- rhombohedral LaAlO₃(10-14)/SnSe(010) [Cmcm] junction: ML-r2SCAN+rVV10 (remark: this method failed a lab check) interface separation energy 0.54 J m-2
- tetragonal CuAu(101)/cubic TmMg(100) junction: ML-r2SCAN+rVV10 (remark: this method failed a lab check) interface separation energy 3.16 J m-2